| crystal | theory | result |
|---|---|---|
| CuCrO$_2$(1$\bar{1}$02) deposited on BeSe(110) | ML-r2SCAN+rVV10 with HSE06 band edges | hole barrier from CuCrO$_2$ into BeSe -0.2 eV |
| NaF(100) deposited on YInO$_3$(10$\bar{1}$0) | ML-r2SCAN+rVV10 with HSE06 band edges | hole barrier from NaF into YInO$_3$ -3.1 eV |
| Y$_3$Al$_5$O$_{12}$(110) deposited on Li$_2$ZrF$_6$(10$\bar{1}$0) | ML-r2SCAN+rVV10 with HSE06 band edges | hole barrier from Y$_3$Al$_5$O$_{12}$ into Li$_2$ZrF$_6$ 3.6 eV |
| ilmenite-type CaSnO$_3$(10$\bar{1}$4) deposited on AlAs(100) | ML-r2SCAN+rVV10 with HSE06 band edges | hole barrier from CaSnO$_3$ into AlAs -3.2 eV |